Within ML-r2SCAN+SOC, HgCd4Se4S in Imm2 is found to have a valence-band spin-splitting strength αv of 0.1229 eV Å.
Within ML-r2SCAN+SOC, O8H14Cl2S2 in P-1 is found to have a valence-band spin-splitting strength αv of 0.0000 eV Å.
B12H10Br4Hg2N4 in P-1 was studied in ML-r2SCAN+SOC, where its valence-band spin-splitting strength αv equals 0.0000 eV Å.
Within ML-r2SCAN+SOC, the francium niobium bromide FrNb4Br11 in Pmma is found to have a valence-band spin-splitting strength αv of 0.0000 eV Å.